Machine-learning estimates, not calculations

ferroelectric orthorhombic hafnia, oxygen monovacancy adjacent to substitutional niobium on the hafnium site by ML-HSE06 → pairing energy for Nb_Hf⁻ + V_O⁰ → (Nb_Hf-V_O)⁻ (positive means attraction) 0.6 eV
zinc-blende InP [F-43m], O on P's site next to interstitial Fe by ML-estimated HSE06 → pairing energy for O_P⁺ + Feᵢ⁺ → (O_P-Feᵢ)²⁺ (positive means attraction) -0.15 eV
zinc blende gallium arsenide, migration of the carbon interstitial, q=+2 by ML-r2SCAN → migration barrier 1 eV
rhombohedral LAO, substitutional lutetium on the lanthanum site adjacent to substitutional barium on the lanthanum site by surrogate HSE06 (remark: shallow levels aren't counted) → trap depth Ec − Et (2+/+) 5.25 eV
4H-silicon carbide [P6₃mc, No. 186], substitutional titanium on the silicon site adjacent to substitutional chlorine on the carbon site by ML-estimated HSE06 (remark: shallow levels aren't counted) → trap level Et − Ev (3+/2+) 1.33 eV
corundum (aluminum oxide), chromium at an interstitial site adjacent to substitutional carbon on the aluminum site by ML-HSE06 → pairing energy for Fermi level at the valence band maximum (positive means attraction) -0.44 eV
2H-WS2 [P63/mmc], Ge on W's site next to a vacancy of S by surrogate HSE06 (remark: shallow levels aren't counted) → trap level Et − Ev (-/2-) 0.85 eV
wurtzite zinc oxide [P6₃mc, No. 186], substitutional magnesium on the zinc site adjacent to substitutional chlorine on the oxygen site by ML-HSE06 → pairing energy for Cl_O⁺ + Mg_Zn⁰ → (Cl_O-Mg_Zn)⁺ (positive means attraction) -0.11 eV
wurtzite GaN [P63mc], Nb on Ga's site next to Nb on Ga's site by estimated HSE06 (remark: shallow levels aren't counted) → trap level Et − Ev (2+/+) 2.16 eV
rock salt titanium nitride, vacancy-assisted diffusion of substitutional hydrogen on titanium sites by ML-r2SCAN → migration barrier 2.55 eV
w-aluminum nitride, iron at an interstitial site adjacent to substitutional oxygen on the nitrogen site by estimated HSE06 → pairing energy for O_N⁺ + Feᵢ⁺ → (O_N-Feᵢ)²⁺ (positive means attraction) -0.69 eV
HZO [Pc, No. 7], substitutional tungsten on the hafnium site adjacent to substitutional phosphorus on the oxygen site, an ordered alloy by surrogate HSE06 → pairing energy for P_O⁺ + W_Hf²⁺ → (P_O-W_Hf)³⁺ (positive means attraction) 0.72 eV
diamond cubic Si [Fd-3m], Ge on Si's site next to interstitial Ni by ML-predicted HSE06 → pairing energy for Ge_Si⁰ + Niᵢ⁰ → (Ge_Si-Niᵢ)⁰ (positive means attraction) -0.07 eV
cubic yttria [Ia-3, No. 206], substitutional lutetium on the yttrium site adjacent to substitutional germanium on the yttrium site by ML-HSE06 → pairing energy for Ge_Y⁺ + Lu_Y⁺ → (Ge_Y-Lu_Y)²⁺ (positive means attraction) 0.25 eV
α-SnO [P4/nmm], interstitial Cr next to interstitial Fe by ML-predicted HSE06 → pairing energy for neutral defects (positive means attraction) 0.59 eV
IGZO [P2/m, No. 10], iron at an interstitial site adjacent to substitutional germanium on the zinc site, an ordered alloy by ML-estimated HSE06 (remark: shallow levels aren't counted) → trap level Et − Ev (5+/4+) 0.25 eV
alpha-quartz SiO2 [P3221], Ca on Si's site next to interstitial H by surrogate HSE06 → pairing energy for neutral defects (positive means attraction) 6.07 eV
diamond-cubic germanium [Fd-3m, No. 227], substitutional tellurium adjacent to substitutional gold by ML-HSE06 → pairing energy for Au_Ge²⁻ + Te_Ge²⁺ → (Au_Ge-Te_Ge)⁰ (positive means attraction) 1.55 eV
zinc blende gallium phosphide, chlorine at an interstitial site adjacent to substitutional titanium on the gallium site by ML-predicted HSE06 (remark: shallow levels aren't counted) → trap level Et − Ev (-/2-) 2.18 eV
antiferrodistortive STO, substitutional tungsten on the strontium site adjacent to substitutional gallium on the strontium site by ML-estimated HSE06 → pairing energy for Ga_Sr⁰ + W_Sr⁺ → (Ga_Sr-W_Sr)⁺ (positive means attraction) 0.3 eV
cubic boron arsenide, iron at an interstitial site adjacent to substitutional beryllium on the boron site by ML-predicted HSE06 (remark: shallow levels aren't counted) → trap depth Ec − Et (+/0) 1.23 eV
baddeleyite (zirconium dioxide), substitutional calcium on the zirconium site adjacent to substitutional boron on the zirconium site by ML-estimated HSE06 (remark: shallow levels aren't counted) → trap depth Ec − Et (0/-) 4.2 eV
C-type scandia, vanadium at an interstitial site adjacent to hydrogen at an interstitial site by surrogate HSE06 → pairing energy for Hᵢ⁻ + vanadiumᵢ⁰ → (Hᵢ-vanadiumᵢ)⁻ (positive means attraction) 0.42 eV
monoclinic gallium(III) oxide, fluorine at an interstitial site adjacent to substitutional magnesium on the gallium site by ML-HSE06 (remark: shallow levels aren't counted) → trap level Et − Ev (+/0) 0.49 eV
zircon-type hafnium silicate, migration of the yttrium interstitial, q=+3 by ML-r2SCAN → migration barrier 1.17 eV
cubic indium(III) oxide, substitutional yttrium on the indium site adjacent to substitutional nitrogen on the oxygen site by ML-estimated HSE06 → pairing energy for N_O⁺ + Y_In⁰ → (N_O-Y_In)⁺ (positive means attraction) 0.05 eV
garnet YAG, migration of the bromine interstitial, q=+1 by estimated r2SCAN → migration barrier 1.06 eV
hexagonal boron nitride, substitutional strontium on the boron site adjacent to substitutional carbon on the nitrogen site by ML-estimated HSE06 (remark: shallow levels aren't counted) → trap level Et − Ev (2+/+) 0.55 eV